Estimated by a model fitted to DFT

At the estimated HSE level, Lu on Hf's site next to Ta on Hf's site in HfO2 (Pca21) shows a binding energy (positive if they attract) (Lu_Hf(-1) + Ta_Hf(-4) → Lu_Hf–Ta_Hf(-5)) of -0.39 eV.
According to surrogate HSE, As on Ga's site next to As on Ga's site in wurtzite GaN (P63mc) has a binding energy (positive if they attract) (between neutral defects) of 0.59 eV.